Machine-learning estimates, not calculations

With ML-predicted r2SCAN+rVV10, we obtain for Ag(001) on TaB(101) (CrB structure) (remark: this method has passed no lab check, and failed one on pairs that react) an interfacial work of separation of 2.3 J/m^2.
With ML-predicted r2SCAN+rVV10, we obtain for CdS(10-10) (P63mc) covered by InSb(100) (F-43m) an interfacial work of separation of 0.6 J/m^2.